Machine-learning estimates, not calculations

ML-estimated r2SCAN+rVV10 run on TiW(111) [bcc (111)]/Fe4N(100) junction finished: work of separation = 5.17 J m⁻²
ML-estimated r2SCAN+rVV10 run on Pm-3n Cr3Si(110) on F-43m InAs(110) (remark: this method failed a lab check: work of separation) finished: work of separation = 3.48 J m⁻²
ML-estimated r2SCAN+rVV10 run on TiNiSn(110)/ScAlO3(100) junction finished: work of separation = 1.55 J m⁻²
ML-estimated r2SCAN+rVV10 run on Rh(111)/KTaO3(110) junction (remark: this method failed a lab check: work of separation) finished: work of separation = 1.21 J m⁻²
ML-estimated r2SCAN+rVV10 run on TiTe2(0001)/Cu3Sn(021) junction finished: work of separation = 0.68 J m⁻²
ML-estimated r2SCAN+rVV10 run on P63/mmc Hf2S(10-10) on Fm-3m LaH2(111) finished: work of separation = 1.45 J m⁻²
ML-estimated r2SCAN+rVV10 run on CuAu3(100)/InGaAs2(112) [zincblende (110)] junction (remark: this method failed a lab check: work of separation) finished: work of separation = 1.61 J m⁻²
ML-estimated r2SCAN+rVV10 run on Mo(100)/Pb2O3(100) junction (remark: this method failed a lab check: work of separation) finished: work of separation = 3.03 J m⁻²
ML-estimated r2SCAN+rVV10 run on Pt2Si3(10-10)/LaMg3(100) junction finished: work of separation = 2.57 J m⁻²
ML-estimated r2SCAN+rVV10 run on cubic ZnS(100)/Ar(111) junction finished: work of separation = 0.13 J m⁻²
ML-estimated r2SCAN+rVV10 run on I41md NbAs(103) on I4/mmm Y2BiO2(101) finished: work of separation = 0.97 J m⁻²
ML-estimated r2SCAN+rVV10 run on CoSi2(110)/LaRh(010) junction finished: work of separation = 2.39 J m⁻²